Predictions of a model fitted to DFT for possibly hypothetical materials

formula & symmetry & functional & remark & r2SCAN gap with SOC [eV] \\
\hline
tetragonal CaMg14CuO16 & P4/mmm & ML-r²SCAN+SOC & - & 0.80 \\
monoclinic Na2Tm2US6 & C2/m & ML-r²SCAN+SOC & 4f levels left out & 0.82 \\
orthorhombic SrBe2Ga2C3 & Aea2 & ML-r²SCAN+SOC & - & 0.72 \\
monoclinic distrontium titanate & P21/c & ML-r²SCAN+SOC & - & 4.87 \\
AgAs(SO4)2 & R-3 & ML-r²SCAN+SOC & - & 3.75 \\
monoclinic SnSmCuSe3 & P21/c & ML-r²SCAN+SOC & 4f levels left out & 1.11 \\
cubic Fr2NaInBr6 & Fm-3m & ML-r²SCAN+SOC & - & 2.35 \\
orthorhombic K2SiN2 & Ibam & ML-r²SCAN+SOC & - & 2.66 \\
orthorhombic Ba2SiTe4 & Pnma & ML-r²SCAN+SOC & - & 1.31 \\
orthorhombic ordered Hg0.5Cd0.5Te & Pnma & ML-r²SCAN+SOC & - & 0.58 \\
Tl2HgPdCl6 & I4/mmm & ML-r²SCAN+SOC & - & 1.08 \\
monoclinic Cs2NbSeBr5 & Cm & ML-r²SCAN+SOC & - & 1.48 \\